Values estimated by a neural network for materials that may not exist (not calculations):

Q: What does ML-r2SCAN+rVV10 give for tetragonal ZrOSi [#129]?
A: The vibrational contribution to the free energy at 50 K is 58 meV/atom.